| compound | theory | remark | predicted Tauc gap [eV] |
|---|---|---|---|
| amorphous Hf59Zr21Mg13B7 oxynitride with 61% N | ML-r2SCAN with HSE06's shift | a learned potential made the glass; this method failed a lab check | 3.06 |